At the ML-HSE level, Tl₄SnS₃ (P4/ncc, no. 130) shows an electronic dielectric constant of 10.8.

According to ML-r²SCAN, the (110) surface of Cd2TeS (I-42d) has a VBM depth below vacuum of 5.85 eV.